the Au (001)/NaCl (001) (rock salt type) interface was studied in ML-r2SCAN+rVV10 (remark: this method failed a lab check), where its work of separation W_sep equals 0.43 J/m2. Within ML-r2SCAN+rVV10, the Cu3Au (111)/SiO2 (111) (α-cristobalite structure) interface (remark: this method failed a lab check) is found to have a work of separation W_sep of 0.63 J/m2. the Rh (001)/TaN-terminated Ta2N (10−11) (ε-Fe2N type) interface was studied in ML-r2SCAN+rVV10 (remark: this method failed a lab check), where its work of separation W_sep equals 4.22 J/m2. Sb(0001) on Ni2Si(101) (Co2Si structure) was studied in ML-r2SCAN+rVV10 (remark: this method failed a lab check), where its work of separation W_sep equals 1.44 J/m2.